Estimates, from a fitted model

# ML-estimated volume per atom [Å³ per atom]; ML-estimated thermal conductivity λ [W/(cm K)]; ML-estimated melting point T_m [kelvin]; ML-estimated shear modulus [gigapascals]
Rb4Te9Ti3: 35, 0.0059, 999, 10
Ba2Ga6Te14Sn3: 33, 0.0054, 1025, 16
O12Sc5Y3: 12.4, 0.063, 2485, 90
ErNaO9Pd6Zn: 11.8, 0.0350, 1570, 52
Er2F2NiO12Rb2Si4: 14.1, 0.0193, 1704, 43
CaInBO4: 12.1, 0.0470, 1864, 45
F5NbTl: 17.3, 0.0087, 638, 8
Cu2FGa2NaNiO6: 11.0, 0.0306, 1516, 54
CaClGdO6Se2: 16.2, 0.0167, 1203, 26
CaF6Te: 15.0, 0.0103, 729, 15
H2AuC3ONCl3: 16.9, 0.0122, 403, 4.3
BaCsKP2Se7: 31, 0.0055, 915, 9
BaMnO5Sm2: 14.9, 0.0194, 2079, 61
Rb2.85Cs0.15Na4Si3BF22: 14.5, 0.0118, 749, 12
Br9Ce5O2: 28, 0.0095, 1224, 16
Ca2Re2O7: 12.0, 0.0402, 1797, 80